# A fitted model's guesses for known or invented materials (not calculations)

ML-DFT-r2SCAN run on Ca2ScGa8Cu15Si in P4mm finished: ε″(633 nm) = 13.3
ML-DFT-r2SCAN run on Au8Ca in I4/mmm finished: ε″(633 nm) = 6.1
ML-DFT-r2SCAN run on Au5Pt in C2/m, No. 12 finished: ε″(633 nm) = 13.8
ML-DFT-r2SCAN run on Pt3Cu2Si4 in C2/m, No. 12 finished: ε″(633 nm) = 17.7